Crystal; Symmetry; System; Method; Work function φ [eV]
Mo2Rh3; C2/m; (112) surface; ML-r2SCAN meta-GGA; 4.8